Predictions of a model fitted to DFT for known or invented materials (not first-principles results)

When orthorhombic La4Bi2SeO [Imma] is calculated with ML-r²SCAN+rVV10, the formation energy is -1.92 eV per atom. We ran ML-DFT (PBEsol) on the (0001) surface of SrNi3Si2 [P63/mmc] and found that its work function is 2.41 eV. When the rhombohedral Hf3Zn2 (0001) surface [R-3m] is calculated with ML-DFT (r2SCAN), the work function is 4.15 eV. We ran ML-DFT (r2SCAN) on the orthorhombic CaGdLuO4 (1 1 0) surface [Imma] and found that its surface energy is 1.10 J/m². We ran ML-r²SCAN+rVV10 on baryte-structured BaSO4 (001) covered by RuAl (110) (remark: this method failed a lab check) and found that its work of separation is 0.51 J/m². When the orthorhombic Ca2AgZn (1 2 2) surface [Amm2] is calculated with ML-RPBE, the adsorption energy of N by RPBE is -0.42 eV. We ran ML-DFT (r2SCAN) on a-Si₁₈.₉Sc₁₄.₅Mg₆.₈O₄₆.₆N₁₃.₂ (remark: a learned potential made the glass) and found that its formation energy is -2.75 eV/atom. When monoclinic Ba2RhIn2 [C2/m] is calculated with ML-DFT (r2SCAN), the formation energy is -0.49 eV per atom. When the a-ZrO2/crystalline NbVC2 interface is calculated with ML-DFT (r2SCAN) (remark: a learned potential made the glass), the unrelaxed work of separation is 1.51 J/m². When the orthorhombic Hf2PtAl3 (1 1 0) surface [Ama2] is calculated with ML-DFT (r2SCAN), the work function is 4.15 eV. When orthorhombic Al3Si3Te11 [Cmmm] is calculated with ML-r²SCAN+rVV10, the shear modulus is 12.7 GPa. We ran ML-DFT (r2SCAN) on the V(Al)[0] defect in orthorhombic LaAuAl [Pnma] (in the aluminum-rich limit) and found that its formation energy is 1.26 eV.